At the ML model of a dielectric-dependent hybrid with spin–orbit coupling level, the PbHfO3/KNbO3 heterojunction, pseudomorphic on NdScO3(001) (remark: this method failed a lab check) shows a ΔEv (PbHfO3 relative to KNbO3) of 0.71 eV. At the ML-HSE06 with spin–orbit coupling level, the GaAs/SiGe (Ge content 96.875%) heterojunction, pseudomorphic on GaAs(001) (remark: this method failed a lab check) shows a ΔEc (Si0.03125Ge0.96875 relative to GaAs) of 0.00 eV. According to ML-r²SCAN on a learned potential's paths, Li vacancy hopping in CdLi2SiS4 (space group Pmn21, no. 31) (ion charge: 1, path: the easiest) has a migration barrier Em of 0.61 eV. According to an ML model of a dielectric-dependent hybrid with spin–orbit coupling, the Ba0.5Pb0.5Ti0.75Ge0.25O3/LaAl0.5Sc0.5O3 heterojunction, pseudomorphic on KNbO3(001) (remark: this method failed a lab check) has a ΔEv (Ba0.5Pb0.5Ti0.75Ge0.25O3 relative to LaAl0.5Sc0.5O3) of 0.74 eV. At the ML-DFT-r2SCAN level, the Ti2Ga3/4H-SiC (000-1) metal-semiconductor junction shows a specific interfacial energy of 1.64 J m⁻². At the ML-r²SCAN with HSE06 band edges level, Mn_Ga in Ga4AsP3 (space group P-43m, no. 215) (remark: further charges may be stable) shows a (-/0) defect level above the top of the valence band of 0.35 eV. At the ML-r²SCAN+rVV10 level, Fm-3m CaS(100) on Pm-3m NiAl(110) (remark: this method failed a lab check) shows a work of separation of 0.81 J m⁻². According to ML-HSE06 with spin–orbit coupling, the InPSb (Sb content 31.25%)/CdSSe (Se content 56.25%) heterojunction, pseudomorphic on In0.875Al0.125As(001) (remark: this method failed a lab check) has a ΔEv (InP0.6875Sb0.3125 relative to CdS0.4375Se0.5625) of 1.12 eV.